NaHoS2 (0001) [R-3m] on a BaO2H2 (001) [P2_1/c] substrate was studied in ML-r2SCAN+rVV10, where its minimum atom–atom distance between film and substrate equals 2.2 Å. Li2SI6 in R-3, rhombohedral was studied in ML-r2SCAN+rVV10 shifted to the HSE06 gap, where its static refractive index n(0) equals 2.8. ZnAu11Al in C2/m, monoclinic was studied in ML-DFT (r2SCAN), where its imaginary part of the interband dielectric function at 5 eV equals 4.8. Within ML-DFT (r2SCAN), a (110) slab of Na2Pr4O2I9 in P2_12_12_1, orthorhombic is found to have an isotropic surface stress f (tensile positive) of 0.1 N/m.